| crystal | space group | case | method | remark | transition level above valence band (+1/0) [eV] |
|---|---|---|---|---|---|
| MgHg3S4 | P-43m | Ni on Mg's site | ML-HSE06 | further charges may be stable | 0.32 |
| Mg3N2 | Ia-3 | Cu on Mg's site | ML-r2SCAN with HSE06 band edges | further charges may be stable | 0.76 |
| LiInMo3O8 | P3m1 | Os on Mo's site | ML-HSE06 | further charges may be stable | 0.78 |
| Ba3NCl3 | P21/m | substitutional C impurity at the N site (C_{N}) | ML-DD-RSH-CAM | further charges may be stable | 1.86 |
| VYO4 | I41/a | substitutional Co impurity at the vanadium site (Co_{V}) | ML-r2SCAN with HSE06 band edges | further charges may be stable | 1.20 |
| MgB4O7 | Pm | O vacancy defect (Vac_{O}) | ML-r2SCAN with HSE06 band edges | further charges may be stable | 3.81 |
| TiSrN2 | P4/nmm | substitutional La impurity at the Sr site (La_{Sr}) | ML-HSE06 | further charges may be stable | 2.00 |
| SnCd2SiAs4 | I-4 | Si antisite on the Cd site (Si_{Cd}) | ML-DD-RSH-CAM | further charges may be stable | 0.89 |
| Zn2GeSiP4 | I-4 | Ge vacancy | ML-r2SCAN with HSE06 band edges | further charges may be stable | 0.73 |
| NiF2 | Fm-3m | interstitial Ni | ML-r2SCAN with HSE06 band edges | further charges may be stable | 4.61 |
| norsethite BaMgC2O6 | R-3c | substitutional Ni impurity at the Mg site (Ni_{Mg}) | ML-HSE06 | further charges may be stable | 0.65 |
| ZnB6N6 | Cm | N antisite on the B site (N_{B}) | ML-HSE06 | further charges may be stable | 0.50 |
| HfSrN2 | P4/nmm | Hf self-interstitial (Hf_{i}) | ML-r2SCAN with HSE06 band edges | further charges may be stable | 2.51 |
| Mg2HgS3 | Cc | H interstitial (H_{i}) | ML-DD-RSH-CAM | further charges may be stable | 3.06 |
| Ga2S3 | Imm2 | substitutional O impurity at the S site (O_{S}) | ML-HSE06 | further charges may be stable | 0.04 |
| Ca3Ge4 | P63/m | substitutional As impurity at the Ge site (As_{Ge}) | ML-HSE06 | further charges may be stable | 0.65 |
| La4Zr3S12 | P1 | interstitial Zr | ML-DD-RSH-CAM | further charges may be stable | 1.98 |
| NbAg3Se2S2 | Cmm2 | substitutional N impurity at the S site (N_{S}) | ML-HSE06 | further charges may be stable | 0.07 |
| HoPdBi | F-43m | Te on Bi's site | ML-r2SCAN with HSE06 band edges | further charges may be stable; 4f levels left out | 0.18 |
| RhInSr3O6 | R-3c | substitutional Mn impurity at the Sr site (Mn_{Sr}) | ML-r2SCAN with HSE06 band edges | further charges may be stable | 1.05 |
| ZnBe15O16 | P-4m2 | interstitial Li | ML-DD-RSH-CAM | further charges may be stable | 8.51 |
| SrSi7P10 | P1 | substitutional O impurity at the P site (O_{P}) | ML-HSE06 | further charges may be stable | 1.34 |
| In2P3N7 | C2/c | N antisite on the In site (N_{In}) | ML-DD-RSH-CAM | further charges may be stable | 0.98 |
| Ga2CS | P-4m2 | S antisite on the C site (S_{C}) | ML-HSE06 | further charges may be stable | 1.32 |